Approximate values: calculated results with some random noise added.

Note on F on O's site next to Mg on Si's site in α-quartz SiO2 (P3221) (remark: the host may rearrange around F_O–Mg_Si(+2); the host may rearrange around Mg_Si(+1); a lower state of Mg_Si(+1) may be missing): binding energy (positive if they attract) (Fermi level at the valence band's top) with approximate HSE is about 1.59 eV.
For reference, the approximate HSE transition level above valence band (+1/0) for the (Na$_{i}$ + Al$_{Si}$) complex in alpha-quartz SiO$_2$ is 0.4 eV.
For a system consisting of the (Ge$_{La}$ + Al$_{La}$) complex in A-type La$_2$O$_3$, the approximate HSE transition level above valence band (+1/-1) is about 3.4 eV.
In approximate r²SCAN (VASP, unrelaxed), the shift of the electron barrier associated with the a-Ti$_{0.50}$(Si,Ge)0.50/Si$_{0.5}$Ge$_{0.5}$ interface with Se replacing Si in the amorphous film (site 1, neighboring 3 Ge and 1 Si, wide sample 6) is about -0.34 eV.
For the hole barrier from the lower sheet into the upper of a BiOBr/WSi$_2$N$_4$ van der Waals heterostructure (remark: this method failed a lab check: barrier for holes), approximate r²SCAN+rVV10 with HSE06 band edges yields 2.40 eV.
Method: approximate r²SCAN (VASP, relaxed); property: shift of the electron barrier; structure: B for Si in plane 2 (site 1, with 4 Si as neighbours) at a contact of amorphous Ti0.50Si0.50 on Si, sample 14; value: 0.13 eV.
For C on O's site next to Lu on Hf's site in monoclinic HfO2 (P21/c) (remark: the host may rearrange around C_O–Lu_Hf(+5); C_O–Lu_Hf(+5) may not be converged), the approximate HSE metastable transition level below conduction band (+5/+4) is about 3.10 eV.
For the unrelaxed work of separation for IrNb on amorphous ZrO2 (remark: a learned potential made the glass), the approximate r²SCAN value is about 3.44 J/m².
Turning to Ni migration by the interstitial mechanism in BeO (P63mc, wurtzite, charge +2, unpaired electrons: 2), the approximate r²SCAN migration barrier (within the (0 0 1) plane) amounts to 1.2 eV.
The predicted migration barrier (in all three dimensions) for Na hopping between interstitial positions in ZnSe (charge state +1), using approximate r²SCAN, is 1.44 eV.
